ML estimates for possibly hypothetical materials:

ML-r2SCAN+rVV10 predicts that amorphous LaAlOx (La:Al = 53:47) (remark: a learned potential made the glass) has a modulus of elasticity in tension of 91 GPa.

ML-r2SCAN+rVV10 with HSE06 band edges predicts that Mg2SnO4(100) [Pnma] contacted by hexagonal LaZn5(10-10) (remark: this method failed a lab check) has an n-type SBH of 0.22 eV.

ML-r2SCAN+rVV10 gives the (111) surface of CaInSe2 (P4/mmm) an E_vac − EF of 3.88 eV.

ML-r2SCAN meta-GGA gives MgRh6Si6 (P6/mmm) a bare plasma frequency ωpl of 4.20 eV.

ML-r2SCAN meta-GGA gives the (10-11) surface of HoV2Co9 (R-3m) an E_vac − EF of 3.77 eV.

ML-r2SCAN+rVV10 gives Rb2Sb3Br14 (R3) an estimated energy gap of 0.07 eV.

ML-r2SCAN meta-GGA predicts that the (10-17) surface of Nd4SnGeS2 (R-3m) has a specific surface energy of 0.82 J m⁻².

ML-r2SCAN meta-GGA gives amorphous Sb52Sr41Mg7 oxide (remark: a learned potential made the glass) a formation energy of -2.40 eV per atom.